# Surrogate-model predictions for real and hypothetical materials (not first-principles results)

Q: What does ML-r²SCAN with HSE06 band edges give for Sr vacancy in Sr5Ca3Te8 in P21/m (in the growth that favours it most) (remark: further charges may be stable)?
A: The formation energy with Fermi level in mid gap is 0.79 eV.

Task: estimate the ML-r2SCAN meta-GGA result for LaLiB4 in P6/mmm.
Answer: shear modulus 95 GPa